Machine-learning estimates, not calculations

3C-SiC (F-43m), Co on the C sublattice with one Na atom in an interstitial position as its nearest neighbour
functional: ML-predicted HSE06
remark: shallow levels aren't counted
transition level above valence band (+1/0): 1.17 eV

Al2O3, interstitial Se atoms, q = 0, corundum
functional: estimated r2SCAN
energy barrier for diffusion (excluding formation): 1.57 eV